Machine-learning estimates, not calculations

a Zn(0001)/Zr-terminated aluminium diboride-structured ZrB<sub>2</sub>(0001) stack was studied in ML-r²SCAN+rVV10 (remark: this method has passed no lab check, and failed one on pairs that react), where its work of separation equals 3.2 J/m².
HoTl(111) grown on bcc W(111) was studied in ML-r²SCAN+rVV10, where its work of separation equals 3.5 J/m².
Within ML-r²SCAN+rVV10, TiTe<sub>2</sub>(0001) grown on TaRu(101) is found to have a work of separation of 1.6 J/m².
V(110) on SrO-ended SrTiO3(001) (cubic perovskite structure) was studied in ML-r²SCAN+rVV10 (remark: this method failed a lab check: a work of adhesion's change between two substrates), where its work of separation equals 1.4 J/m².
Ni(110) grown on SiO<sub>2</sub>(100) [P4<sub>1</sub>2<sub>1</sub>2] was studied in ML-r²SCAN+rVV10 (remark: this method failed a lab check: work of separation), where its work of separation equals 2.5 J/m².
Within ML-r²SCAN+rVV10, Cmcm HfTe5(010) on F-43m NdPdBi(110) (remark: this method failed a lab check: work of separation) is found to have a work of separation of 0.9 J/m².
Within ML-r²SCAN+rVV10, I41md TaAs(001) on R-3c InBO3(10-11) (remark: this method failed a lab check: work of separation) is found to have a work of separation of 2.2 J/m².
Within ML-r²SCAN+rVV10, cubic CdS(110) grown on Lu<sub>2</sub>Ti<sub>2</sub>O<sub>7</sub>(110) is found to have a work of separation of 0.5 J/m².
Within ML-r²SCAN+rVV10, Ti(10-10) grown on PbBr<sub>2</sub>(001) (remark: this method failed a lab check: work of separation) is found to have a work of separation of 1.9 J/m².
Within ML-r²SCAN+rVV10, CoPt(100) grown on ZrGe(001) is found to have a work of separation of 3.5 J/m².
Within ML-r²SCAN+rVV10, YRh<sub>2</sub>(100) grown on Na<sub>3</sub>AgO<sub>2</sub>(001) (remark: this method failed a lab check: work of separation) is found to have a work of separation of 2.1 J/m².
Ni<sub>3</sub>Si(100) grown on CaGeN<sub>2</sub>(001) was studied in ML-r²SCAN+rVV10 (remark: this method failed a lab check: work of separation), where its work of separation equals 3 J/m².